Estimated by a model fitted to DFT

We ran ML-estimated HSE06 on a complex of F occupying one O site and Na at a site normally held by Hf at nearest-neighbour separation in HfZrO4 (Pc) (an ordered alloy) and found that its binding energy for all-neutral constituents is 5.12 eV. When N in interstitial configuration, q = -1 in InP (zinc-blende) is calculated with ML-estimated r2SCAN, the migration barrier is 1.43 eV. When oxygen-site bromine adjacent to vanadium at an interstitial site in monoclinic HfO2 is calculated with estimated hybrid DFT (HSE06), the association energy (Fermi level at the host's own trapped hole's level, isolated defects minus complex) is -1.49 eV. When Si at a site normally held by O directly beside a single O vacancy in crystalline InGaZnO4, with Ga and Zn ordered in rows is calculated with ML-estimated HSE06 (remark: shallow levels aren't counted), the +2/+1 level, VBM-referenced is 1.91 eV. When the S_O-Li_i complex in monoclinic ZrO2 (P21/c) is calculated with ML-estimated HSE06 (remark: shallow levels aren't counted), the transition level below conduction band (+1/0) is 0.27 eV. We ran surrogate r2SCAN on Cr_i with charge +4 in Ga2O3 (β-phase) and found that its activation energy for migration is 1.16 eV. We ran ML-HSE06 on a complex of P substituting for Si and the Si vacancy at nearest-neighbour separation in 3C-SiC (remark: shallow levels aren't counted) and found that its thermodynamic charge transition level (+1/0) from the valence band is 0.73 eV. We ran ML-estimated HSE06 on one Na atom in an interstitial position as a nearest neighbour of As substituting for O in α-Al2O3 (remark: shallow levels aren't counted) and found that its transition level above valence band (+4/+3) is 1.14 eV. When As on Ge's site next to Au on Ge's site in Ge-I is calculated with ML-HSE06, the binding energy for E_F pinned at the valence band's top is 0.48 eV. We ran surrogate HSE06 on Hf occupying one Al site with the Be_i defect as its nearest neighbour in rhombohedral LaAlO3 (remark: shallow levels aren't counted) and found that its E(+3/+1) − E_VBM is 4.36 eV. When the As_N-Ga_Al pair in wurtzite AlN is calculated with ML-predicted HSE06, the complex binding energy for total charge +3 is 0.4 eV. When the 0 state of diffusing Mg interstitials in Si2N2O (orthorhombic) is calculated with ML-predicted r2SCAN, the migration energy is 0.85 eV.